At the ML-r2SCAN level, monoclinic tantalum niobium silicide Ta5Nb5Si6 in Cm shows a plasma frequency ω_p of 2.52 eV.